Machine-learning estimates, not calculations

* film of NbN(100) (Fm3̄m) on AlSb(110) (F4̄3m): surrogate r2SCAN+rVV10 (remark: this method failed a lab check: work of separation) work of separation (WoS) 0.96 J m-2
* film of RuB₂(110) (Pmmn) on HfGe₂(010) (Cmcm): surrogate r2SCAN+rVV10 work of separation (WoS) 3.21 J m-2